{"formula": "tetragonal ScYC", "sg": "I4/m", "xc": "ML-DFT-r2SCAN", "elastic tensor component C33 [GPa]": 164}
{"formula": "orthorhombic AgCuLa2Ca2Te6", "sg": "Pca21", "xc": "ML-r2SCAN+rVV10 and HSE06", "elastic tensor component C33 [GPa]": 67}
{"formula": "orthorhombic Zr4ON3", "sg": "Cmmm", "xc": "ML-DFT-r2SCAN", "elastic tensor component C33 [GPa]": 405}
{"formula": "tetragonal ZnCuTlSiTe4", "sg": "I-4", "xc": "ML-r2SCAN+rVV10 and r2SCAN", "elastic tensor component C33 [GPa]": 56}